{"compound": "RbHgRuCl6", "space_group": "C2, no. 5", "method": "ML-r2SCAN+rVV10", "effective hole mass [mₑ]": 10.8}